# Neural-network predictions for known or invented materials (not calculations)

We ran ML-HSE06 hybrid DFT on SnMnO3 (P-1) and found that its clamped-ion dielectric permittivity ε(∞) is 4.13.
We ran ML-HSE06 hybrid DFT on AlCrF6 (P1) and found that its clamped-ion dielectric permittivity ε(∞) is 2.23.
When CaSnAsPdF₁₁ (P2₁/c) is calculated with ML-HSE06 hybrid DFT, the clamped-ion dielectric permittivity ε(∞) is 2.21.
When Ba₆Ho₃GaSi₂O₈ (Cmme) is calculated with ML-r2SCAN meta-GGA, the r2SCAN electronic dielectric constant is 8.6.